Throughout this document, values are a machine-learned model's estimates of what the named functional would produce, not calculations or measurements. Some random noise has been added.

For Sr-ended SrMoO3(001) (cubic perovskite type) coated with Sb(0001), with 4.8e14 atoms/cm² of H at the boundary (remark: this method has passed no lab check, and failed one on pairs that react), the relaxed adhesion energy (work per area to split the interface, minimized over which surface keeps the impurity) at the surrogate r²SCAN+rVV10 level of theory is 0.8 J/m².
For an interface holding 13.3 atoms of F per square nanometre between Cd(0001) and HfO2(001) (baddeleyite structure) (remark: not checked against measurements), the work of separation (relaxed, with the impurity staying on whichever surface gives the lower energy) expected from surrogate DFT-r2SCAN is 1.4 J/m².
The surrogate DFT-r2SCAN number for the relaxed work of separation (cost per unit area of detaching the film, with the impurity on the more favourable face) of Ir(001)/VN(110) (rock salt type) with S at a dose of 7.7e14 cm^-2 between film and substrate (remark: not checked against measurements) is about 1.3 J/m².
Checked the surrogate DFT-r2SCAN work of separation for a film of Ag(001) on Nb2O5(111) (B-type pentoxide type) with an amount of Si equivalent to 1/3 ML at the interface (remark: not checked against measurements) and got 0.72 J/m².
The surrogate DFT-r2SCAN data give the work of adhesion (energy per area to part the interface into relaxed surfaces, leaving the impurity where the energy is lower) for Ni(111) on Al2O3(11-20) (corundum structure) with 8.4e14 B atoms per square centimetre where the two meet (remark: not checked against measurements) as 1.5 J/m².
According to surrogate DFT-r2SCAN, the work of adhesion (energy per area to part the interface into relaxed surfaces, leaving the impurity where the energy is lower) for Cd(0001) in contact with CoSi(110) (FeSi type) across an interface containing a sheet density of 2.5e14 Mn atoms per cm² (remark: not checked against measurements) equals 1.45 J/m².
We report the surrogate r²SCAN+rVV10 relaxed interfacial work of separation for the Cu(111)/Ta3N5(011) (pseudobrookite type) boundary decorated with Zr at a dose of 3.6e14 cm^-2 (remark: this method failed its lab check) as 1.9 J/m².
If surrogate DFT-r2SCAN is used for the interface between In(101) and NaF(001) (rock salt type) containing Si at 13.1 atoms per nm² (remark: not checked against measurements), the resulting relaxed work of separation (impurity left on the energetically preferred surface) is 0.2 J/m².
For Rh(111) on Ga2O3(010) (β-gallia structure) with 5.8 atoms of S per square nanometre between them (remark: not checked against measurements), the relaxed separation energy per unit area at the surrogate DFT-r2SCAN level of theory is 0.25 J/m².
Our surrogate DFT-r2SCAN estimate of the film-substrate work of separation (including relaxation, with the impurity remaining on the surface where it is more stable) for a film of RuAl(110) on ZrO2(111) (baddeleyite structure) with Si at a dose of 1.0e15 cm^-2 at the interface (remark: not checked against measurements) is 1.0 J/m².
Entry for the interface between Bi(0001) and NiSi(210) (MnP type) containing 10.7 atoms of S per square nanometre (remark: this method has passed no lab check, and failed one on pairs that react): surrogate r²SCAN+rVV10 interfacial work of separation = 0.8 J/m².
In surrogate DFT-r2SCAN, the relaxed work of adhesion associated with a layer of Sn(100) on a substrate of Ta2O5(100) (B-type pentoxide type) with S impurities at 8.4e14 cm⁻² sandwiched between them (remark: not checked against measurements) is 0.2 J/m².
The surrogate DFT-r2SCAN number for the work of separation (relaxed separated slabs minus the joined interface, per unit area, with the impurity on its preferred side) of the interface between Cu(111) and TiO2-ended SrTiO3(001) (cubic perovskite type) containing Mn at a dose of 1.2e15 cm^-2 (remark: not checked against measurements) is 2.32 J/m².
